Estimates for ideal, clean interfaces

According to estimated r2SCAN+rVV10, P63/mmc Ti(0001) on I4/mmm Sm2O2Te(103) (remark: this method failed a lab check: work of separation) has a work of separation of 2.31 J m-2.
At the estimated r2SCAN+rVV10 level, a SrTl(110) [Pm-3m]/Pd(100) [Fm-3m] stack shows a work of separation of 3.13 J m-2.
At the estimated r2SCAN+rVV10 level, P42/mnm Ti2N(110) on P-421m BaSe3(100) (remark: this method failed a lab check: work of separation) shows a work of separation of 4.38 J m-2.
According to estimated r2SCAN+rVV10, Pnma SrGd2O4(100) on P-3m1 La2O2S(0001) has a work of separation of 0.71 J m-2.
At the estimated r2SCAN+rVV10 level, the Sn(100)/Ni<sub>2</sub>Si(101) (Co2Si structure) interface (remark: this method has passed no lab check, and failed one on pairs that react) shows a work of separation of 2.04 J m-2.
According to estimated r2SCAN+rVV10, a HfIr<sub>3</sub>(111) [Pm-3m]/ZrW<sub>2</sub>(111) [Fd-3m] stack has a work of separation of 6.01 J m-2.
At the estimated r2SCAN+rVV10 level, Fm-3m Th(111) on F-43m InAs(100) (remark: this method failed a lab check: work of separation) shows a work of separation of 2.36 J m-2.
According to estimated r2SCAN+rVV10, P4/mmm CoPt(100) on C2/m Pt3Si(10-1) has a work of separation of 3.69 J m-2.
According to estimated r2SCAN+rVV10, the Li(110)/MoN(10−11) (δ-MoN structure) interface (remark: this method has passed no lab check, and failed one on pairs that react) has a work of separation of 2.6 J m-2.
According to estimated r2SCAN+rVV10, Pm-3m TaIr3(110) on Pmmn RuB2(001) has a work of separation of 4.54 J m-2.
According to estimated r2SCAN+rVV10, a Sn(100) [I4<sub>1</sub>/amd]/WTe<sub>2</sub>(001) [Pmn2<sub>1</sub>] stack has a work of separation of 0.39 J m-2.
At the estimated r2SCAN+rVV10 level, a Hf<sub>3</sub>Si<sub>2</sub>(111) [P4/mbm]/Cu(111) [Fm-3m] stack shows a work of separation of 3.22 J m-2.
According to estimated r2SCAN+rVV10, a HfTe<sub>2</sub>(0001) [P-3m1]/Y<sub>2</sub>Si<sub>2</sub>O<sub>7</sub>(110) [C2/m] stack (remark: this method failed a lab check: work of separation) has a work of separation of 0.41 J m-2.
According to estimated r2SCAN+rVV10, the Be(0001)/HfC(001) (rock salt structure) interface (remark: this method has passed no lab check, and failed one on pairs that react) has a work of separation of 2.14 J m-2.
According to estimated r2SCAN+rVV10, an YSi<sub>2</sub>(101) [I4<sub>1</sub>/amd]/Co<sub>2</sub>FeAl(110) [Fm-3m] stack has a work of separation of 3.25 J m-2.
According to estimated r2SCAN+rVV10, a Ru(10-10) [P6<sub>3</sub>/mmc]/K<sub>2</sub>PtS<sub>2</sub>(011) [Immm] stack (remark: this method failed a lab check: work of separation) has a work of separation of 1.2 J m-2.